Sc(0001) on a MgO(110) (rock salt structure) substrate by ML-r2SCAN+rVV10 (remark: this method failed a lab check) -> θc 55 °